Q: What does ML-r2SCAN+rVV10 with HSE06 band edges give for Rh(001) on CaSnO3(001) (orthorhombic perovskite structure)?
A: The electron injection barrier is 1.05 eV.